A fitted model's guesses for real and hypothetical materials (not first-principles results).

When amorphous Ge10Sb10Te68S12 is calculated with ML-r2SCAN+rVV10 (remark: a learned potential made the glass), the ΔE_f is 0.02 eV/atom.

When the yttrium tin antimonide Y2Sn3Sb (I41/amd) is calculated with ML-r2SCAN+rVV10, the bulk modulus K is 66 GPa.

We ran ML-HSE06 on a learned potential's paths on O vacancy diffusion in tantalum oxynitride (P21/c) (ion charge: -2, path: the easiest) and found that its migration barrier E_m is 1.09 eV.

When the cesium sodium platinum selenide CsNaPtSe2 (Imm2) is calculated with ML-r2SCAN+rVV10, the E_f is -1.00 eV/atom.

When a NiAl(111) (Pm-3m) contact on LaAsTe(001) (Pnma) is calculated with ML-r2SCAN+rVV10 with HSE06 band edges (remark: this method failed a lab check), the E_c − E_F at the interface is 0.03 eV.

When the Sr0.5Pb0.5Zr0.75Ti0.25O3–KTaO3 heterointerface, strained to PbHf0.25Sn0.75O3 (001) is calculated with an ML model of a dielectric-dependent hybrid + spin-orbit coupling (remark: this method failed a lab check), the conduction band offset E_c(KTaO3) − E_c(Sr0.5Pb0.5Zr0.75Ti0.25O3) is -0.78 eV.

When Cu1 H10 O6 S6 Sn10 (P-1) is calculated with ML-r2SCAN+rVV10 (remark: without LO-TO splitting), the top zone-centre optical mode is 3388 cm^-1.

We ran ML-revTPSS on intermetallic Sc2SnPt3 (Immm) and found that its E_f is -1.04 eV/atom.

When Fm-3m Co2FeAl(111) on P63/mmc Ta3AlC2(0001) is calculated with ML-r2SCAN+rVV10 (remark: this method failed a lab check), the ideal work of separation is 4.83 J/m2.

When Ba1 Ge1 La1 (Pm) is calculated with ML-r²SCAN, the bulk modulus K is 30.4 GPa.

We ran ML-r²SCAN on a neutral Se vacancy defect (Vac_Se) in calcium lanthanum aluminum selenide CaLa3AlSe9 (Pna21) (in the selenium-rich limit) and found that its formation energy E_f is 0.49 eV.

We ran ML-r²SCAN on intermetallic Nb5MoLa2 (P-4m2) and found that its bulk modulus K is 101 GPa.

We ran ML-r²SCAN on Ti3Pt5 on Ge(111) and found that its γ_int is 0.71 J/m2.

We ran ML-r²SCAN on intermetallic TiNi8Ga3 (P63/m) and found that its ω_p is 2.66 eV.

When Mo(100) (Im-3m) covered by SrHCl(101) (P4/nmm) is calculated with ML-r2SCAN+rVV10 (remark: this method failed a lab check), the ideal work of separation is 1.30 J/m2.

We ran ML-r²SCAN on Be3Hf deposited on a-SiO2 (remark: a learned potential made the glass; this method failed a lab check) and found that its effective work function (EWF) is 3.84 eV.

When the titanium scandium carbide Ti2ScC3 (Immm) is calculated with ML-r²SCAN, the electrical resistivity at 300 K is 13.3 μΩ cm.

We ran ML-r2SCAN+rVV10 on intermetallic Sr2IrCu (R3m) and found that its E_f is -0.19 eV/atom.

We ran ML-r2SCAN+U on the sodium manganese nickel oxide Na8Mn5Ni5O20 (P-1) and found that its electron effective mass m* is 4.2 m_0.

We ran ML-r2SCAN with HSE06's shift on glassy Te0.83Al0.09Bi0.08O1.915 (remark: a learned potential made the glass; this method failed a lab check) and found that its estimated Tauc optical gap is 3.62 eV.

We ran ML-r2SCAN+rVV10 with HSE06 band edges on a SrHg(100) (Pm-3m) contact on MgB7(011) (Imma), fit 3 (remark: this method failed a lab check) and found that its E_c − E_F at the interface is 1.17 eV.

When the barium strontium bismuth oxide BaSr3Bi2O (I4mm) is calculated with ML-r2SCAN+rVV10, the effective mass of holes is 0.312 m_0.

We ran ML-r²SCAN on crystalline Al deposited on a-ZrO2, interfacial oxygen 4.5 nm⁻² (remark: a learned potential made the glass; this method failed a lab check) and found that its effective work function (EWF) is 3.53 eV.

We ran ML-r²SCAN on amorphous Si44Y39Al17 oxide (remark: a learned potential made the glass) and found that its formation energy E_f is -3.31 eV/atom.